NaC6Cl6 (Pa-3) is characterized by a room-temperature ML-estimated lattice parameter a of 11.8 Angstrom.

GeFe4As2 (P42/mnm) is characterized by a room-temperature ML-estimated lattice parameter a of 6.14 Angstrom.